ML-r2SCAN+rVV10 with HSE06 band edges gives the GdVO₄(100)/YScO₃(001) heterojunction, lattice match 2 (remark: 4f levels left out) an E_v(GdVO₄) - E_v(YScO₃) of -1.36 eV.
ML-r2SCAN+rVV10 with HSE06 band edges predicts that the CaF₂(111)/cubic HfO₂(111) heterojunction has an E_v(CaF₂) - E_v(HfO₂) of -2.80 eV.
ML-hybrid DFT (HSE06) predicts that LiCN₂H (Pbcm, #57) has a high-frequency dielectric constant of 2.68.
ML-DFT (r2SCAN) predicts that CdMgN₆Zr₄ (Pmma, #51) has a formation energy per atom of -1.51 eV per atom.
ML-DD-RSH-CAM predicts that Li at the Mg position (Li_Mg) in Cu₂MgS₃SeSi (Cm, #8) (remark: further charges may be stable) has a transition level ε(0/-) measured from the VBM of 0.43 eV.
ML-DFT (r2SCAN) predicts that ThSnGe (Cmcm) has an estimated VBM–CBM gap of 0.00 eV.
ML-r2SCAN+rVV10 gives Co₂LaO₆Y (Pmc2₁, #26) an estimated VBM–CBM gap of 0.93 eV.
an ML model of a dielectric-dependent hybrid+SOC gives the β-Al₀.₇₅In₀.₂₅GaO₃–β-Al₀.₅In₀.₅GaO₃ heterointerface, coherently strained to (010)-oriented β-Ga₂O₃ (remark: this method failed a lab check) an E_c(β-Al₀.₅In₀.₅GaO₃) - E_c(β-Al₀.₇₅In₀.₂₅GaO₃) of -0.63 eV.
ML-hybrid DFT (HSE06) predicts that CrO₂₅Si₁₁ (P2, #3) has an estimated VBM–CBM gap of 3.36 eV.
ML-DFT (r2SCAN) gives Ga₅Rh₃Sc₂ (C2/c, #15) an estimated VBM–CBM gap of 0.00 eV.
ML-r2SCAN+rVV10 predicts that P6/mmm AlB2(10-12) on Fm-3m Mg2Ge(111) (remark: this method failed a lab check) has an ideal work of separation of 1.39 J/m².
ML-r2SCAN+rVV10 gives CuGaSe₂(110) covered by RuB₂(100) (remark: this method failed a lab check) an ideal work of separation of 1.45 J/m².
ML-DFT (r2SCAN) gives a (203)-oriented CaHf₂N₃ surface (Pnma, #62) a specific surface energy of 1.25 J/m².
an ML model of a learned potential predicts that amorphous Si91Mg5Ti4 oxide has a mass density ρ_m of 2.19 g/cm^3.
ML-DFT (r2SCAN) predicts that a neutral S vacancy in GaSnS2 (I4/mcm) (S-rich) has a formation enthalpy of 1.72 eV.
ML-r2SCAN+rVV10 with HSE06 band edges predicts that Re(0001) on ScN(001) (rock salt structure) has an electron injection barrier of -0.24 eV.